None of the values below was calculated or measured; each is a machine-learned estimate of what the named method would yield. Some random noise has been added.

Modelling a defect pair of a W atom occupying a Si lattice site and an Ag atom occupying a Ge lattice site in zinc-blende Si₀.₅Ge₀.₅ (ordered alloy phase) with ML-HSE06 hybrid DFT, one finds that the binding energy (positive if they attract) (between neutral defects) is 0.9 eV.
In the case of NbGe2 on Si(110) with an interstitial F atom at the interface (remark: an idealized interface), the segregation energy (best interface site versus semiconductor bulk, negative values favour pile-up) from ML-r2SCAN meta-GGA is -1.15 eV.
In the ML-r2SCAN meta-GGA description of Nb at an interstitial site at the boundary between Si(111) and a film of Bi (remark: an idealized interface), the segregation energy (negative when the best interface site is more stable than a site inside the semiconductor) is -0.33 eV.
For the binding energy (positive if they attract) (between neutral defects) for Wᵢ–Nb_Mo in molybdenite (molybdenum disulfide) (P6₃/mmc, #194), the ML-HSE06 hybrid DFT value is 1.64 eV.
The ML-r²SCAN+rVV10 value of the relaxed interfacial work of separation for Cu(111) in contact with MnP-structured NiGe(210) across an interface containing an amount of C equivalent to 0.37 ML (remark: this method has passed no lab check, and failed one on pairs that react) is 2.07 J m⁻².
The ML-HSE06 hybrid DFT number for the neutral-state binding energy of the 1NN complex of one As atom in place of a host Se atom with an added Ni atom on top of the layer in 1L-WSe2 is 2.2 eV.
